Surrogate-model predictions

Within ML-predicted r²SCAN+rVV10, P63/mmc Sr(0001) on Fd-3m LaRu2(111) is found to have a W_sep of 1.54 J m⁻².
Fm-3m Pt(100) on P42/nmc HfO2(100) was studied in ML-predicted r²SCAN+rVV10 (remark: this method failed a lab check: work of separation), where its W_sep equals 1.53 J m⁻².
PtSn2 (110) (Fm-3m)/MoP (10-10) (P-6m2) was studied in ML-predicted r²SCAN+rVV10, where its W_sep equals 1.46 J m⁻².
Pm-3m ThTe(110) on Pm-3m NbRh3(111) was studied in ML-predicted r²SCAN+rVV10, where its W_sep equals 3.13 J m⁻².
Within ML-predicted r²SCAN+rVV10, CuSe2 (101) (Pnnm)/TbAs (100) (Fm-3m) is found to have a W_sep of 0.75 J m⁻².
Nb2Se (100) (C2/m)/Rb2PtCl6 (111) (Fm-3m) was studied in ML-predicted r²SCAN+rVV10 (remark: this method failed a lab check: work of separation), where its W_sep equals 0.92 J m⁻².
Within ML-predicted r²SCAN+rVV10, AuSn (10-10) (P63/mmc)/CaAl4O7 (100) (C2/c) (remark: this method failed a lab check: work of separation) is found to have a W_sep of 0.66 J m⁻².
Within ML-predicted r²SCAN+rVV10, Au(111) on TiO2(001) (brookite structure) (remark: this method failed a lab check: a work of adhesion's change between two substrates) is found to have a W_sep of 0.64 J m⁻².
PtCoO2 (0001) (R-3m)/ScAl3 (100) (Pm-3m) was studied in ML-predicted r²SCAN+rVV10, where its W_sep equals 6.44 J m⁻².
ErAs (100) (Fm-3m)/Ta2B (001) (I4/mcm) was studied in ML-predicted r²SCAN+rVV10, where its W_sep equals 3.04 J m⁻².
a Re (0001)/CoSi2 (110) stack was studied in ML-predicted r²SCAN+rVV10 (remark: this method has passed no lab check, and failed one on pairs that react), where its W_sep equals 4.59 J m⁻².
Cu2GeTe3 (121) (Imm2)/LaPt2 (111) (Fd-3m) was studied in ML-predicted r²SCAN+rVV10, where its W_sep equals 2.49 J m⁻².
P63/mmc Ru(0001) on P42/mnm RuO2(110) was studied in ML-predicted r²SCAN+rVV10, where its W_sep equals 2.6 J m⁻².
Within ML-predicted r²SCAN+rVV10, Cu2HgSiTe4 (001) (I-42m)/Li3NbO4 (100) (I-43m) is found to have a W_sep of 0.49 J m⁻².
Within ML-predicted r²SCAN+rVV10, a Sr (111)/PdSi (011) stack (remark: this method has passed no lab check, and failed one on pairs that react) is found to have a W_sep of 2.32 J m⁻².
a Ni (111)/LaInO3 (010) stack was studied in ML-predicted r²SCAN+rVV10 (remark: this method failed a lab check: a work of adhesion's change between two substrates), where its W_sep equals 2.2 J m⁻².